Machine-learning estimates, not calculations

ZrO2 (P42/nmc), migration of interstitial Te, tetragonal, charge 0 by estimated r2SCAN => migration barrier 1.04 eV
CdTe, Te-site C with an adjacent Te vacancy with charge 0, zinc-blende by ML-r2SCAN => activation energy for migration 1.65 eV
WSe2, Pd_int carrying total charge 0, bulk 2H by ML-estimated r2SCAN => energy barrier for diffusion (excluding formation) 1.07 eV
LaAlO3, Cr interstitial, q = +6, rhombohedral by estimated r2SCAN => rate-limiting migration barrier 2.91 eV
InGaZnO4 (P2/m), interstitial niobium diffusion, ordered crystalline, charge +2 by surrogate r2SCAN => migration energy 1.14 eV
Si, vacancy-mediated Lu_Si (V_Si partner) carrying total charge -1, diamond-cubic by ML-estimated r2SCAN => migration barrier 2.59 eV
GaSb (F-43m), vacancy-mediated P diffusion, zinc-blende, on Ga's site, paired with a vacancy of Ga, charge -1 by ML-HSE06 => rate-limiting migration barrier 2 eV
Hf0.5Zr0.5O2 in hafnia's polar orthorhombic form, with Hf and Zr in alternate (001) planes, Ar interstitial in charge state 0 by ML-r2SCAN => migration barrier 1.44 eV